{"compound": "amorphous B47Y28As25 oxynitride with 22% N", "method": "ML-r2SCAN with HSE06's shift", "remark": "a learned potential made the glass; this method failed a lab check", "predicted E_Tauc [eV]": 4.41}